- Fm-3m K2Pt(111) on C2/c SrAl4O7(110): ML-r²SCAN+rVV10 (remark: this method failed a lab check) interfacial work of separation 1.20 J/m2
- Fm-3m LiH(100) on P42/mnm SnO2(100), fit 2: ML-r²SCAN+rVV10 (remark: this method failed a lab check) interfacial work of separation 0.83 J/m2
- P42/mnm MgF2(100) on P21/c MoO2(10-1): ML-r²SCAN+rVV10 (remark: this method failed a lab check) interfacial work of separation 1.59 J/m2
- rhombohedral MnTiO₃(0001) on a hexagonal BaAl₂O₄(0001) substrate: ML-r²SCAN+rVV10 (remark: this method failed a lab check) interfacial work of separation 2.39 J/m2
- cubic LiH(100) on a tetragonal PbBrF(001) substrate: ML-r²SCAN+rVV10 (remark: this method failed a lab check) interfacial work of separation 0.21 J/m2
- cubic Ba₃SnO(111) on an orthorhombic YAlO₃(100) substrate: ML-r²SCAN+rVV10 (remark: this method failed a lab check) interfacial work of separation 1.37 J/m2
- hexagonal MgMoN₂(101̄0) on a rhombohedral GeSb₂Te₄(0001) substrate: ML-r²SCAN+rVV10 (remark: this method failed a lab check) interfacial work of separation 0.71 J/m2
- cubic PtAs₂(100) on a monoclinic LuNbO₄(221̄) substrate: ML-r²SCAN+rVV10 (remark: this method failed a lab check) interfacial work of separation 0.88 J/m2
- orthorhombic V₂C(010) on a KAlO₂(101̄4) (R3̄m) substrate, lattice match 3: ML-r²SCAN+rVV10 (remark: this method failed a lab check) interfacial work of separation 1.43 J/m2
- cubic AgI(110) on an orthorhombic GeSe(001) substrate: ML-r²SCAN+rVV10 (remark: this method failed a lab check) interfacial work of separation 0.23 J/m2
- tetragonal Nb₅Te₄(110) on a rhombohedral Bi(011̄5) substrate: ML-r²SCAN+rVV10 (remark: this method failed a lab check) interfacial work of separation 0.53 J/m2
- P-4m2 InGaP2(112) [zincblende (110)] on F-43m AgI(110), fit 2: ML-r²SCAN+rVV10 (remark: this method failed a lab check) interfacial work of separation 0.47 J/m2
- orthorhombic GeSe(100) on a hexagonal V₂AlC(0001) substrate: ML-r²SCAN+rVV10 (remark: this method failed a lab check) interfacial work of separation 2.98 J/m2
- I4/mmm HfH2(101) on Fd-3m Ge(110), fit 3: ML-r²SCAN+rVV10 (remark: this method failed a lab check) interfacial work of separation 1.93 J/m2
- cubic Na(111) on an orthorhombic Sr₃P₄(010) substrate: ML-r²SCAN+rVV10 (remark: this method failed a lab check) interfacial work of separation 0.59 J/m2
- orthorhombic CrB₄(101) on a tetragonal Sn(110) substrate, lattice match 2: ML-r²SCAN+rVV10 (remark: this method failed a lab check) interfacial work of separation 1.86 J/m2
- rhombohedral BiFeO₃(112̄0) on a tetragonal ZrO₂(100) substrate, lattice match 2: ML-r²SCAN+rVV10 (remark: this method failed a lab check) interfacial work of separation 2.08 J/m2
- tetragonal InGaSb₂(100) [zincblende (110)] on a cubic Rb₂SnCl₆(111) substrate: ML-r²SCAN+rVV10 (remark: this method failed a lab check) interfacial work of separation 0.20 J/m2
- cubic YAg(110) on an orthorhombic NiSi(001) substrate: ML-r²SCAN+rVV10 (remark: this method failed a lab check) interfacial work of separation 3.06 J/m2
- Fm-3m CaO(100) on Fm-3m CdF2(110), fit 2: ML-r²SCAN+rVV10 (remark: this method failed a lab check) interfacial work of separation 1.11 J/m2
- tetragonal Pa(110) on a TiO₂(100) (P4₂/mnm) substrate: ML-r²SCAN+rVV10 (remark: this method failed a lab check) interfacial work of separation 2.34 J/m2
- orthorhombic YSi(001) on a cubic SrZrO₃(110) substrate: ML-r²SCAN+rVV10 (remark: this method failed a lab check) interfacial work of separation 1.48 J/m2
- cubic BaSnO₃(100) on a tetragonal AuBr(001) substrate, lattice match 2: ML-r²SCAN+rVV10 (remark: this method failed a lab check) interfacial work of separation 0.36 J/m2
- hexagonal WN(0001) on an orthorhombic Ag₂BaSnS₄(001) substrate, lattice match 2: ML-r²SCAN+rVV10 (remark: this method failed a lab check) interfacial work of separation 2.53 J/m2
- orthorhombic ScAlN₂(100) [wurtzite (11-20)] on a tetragonal MnIr(101) substrate: ML-r²SCAN+rVV10 (remark: this method failed a lab check) interfacial work of separation 2.76 J/m2
- trigonal Ta₂C(0001) on a cubic ErAuSn(110) substrate: ML-r²SCAN+rVV10 (remark: this method failed a lab check) interfacial work of separation 3.44 J/m2
- orthorhombic ZrPtGe(001) on a hexagonal MoTe₂(0001) substrate: ML-r²SCAN+rVV10 (remark: this method failed a lab check) interfacial work of separation 0.91 J/m2
- cubic Ni(111) on a cubic Th(110) substrate: ML-r²SCAN+rVV10 (remark: this method failed a lab check) interfacial work of separation 3.59 J/m2
- orthorhombic Ni₂Si(100) on a cubic PbTe(110) substrate: ML-r²SCAN+rVV10 (remark: this method failed a lab check) interfacial work of separation 1.75 J/m2
- tetragonal Mo₅Si₃(110) on a cubic NdSb(100) substrate: ML-r²SCAN+rVV10 (remark: this method failed a lab check) interfacial work of separation 2.14 J/m2
- tetragonal PbTiO₃(210) on a tetragonal SrHCl(001) substrate, lattice match 2: ML-r²SCAN+rVV10 (remark: this method failed a lab check) interfacial work of separation 0.59 J/m2
- tetragonal Ti₅Te₄(110) on a cubic MgPd(111) substrate: ML-r²SCAN+rVV10 (remark: this method failed a lab check) interfacial work of separation 1.45 J/m2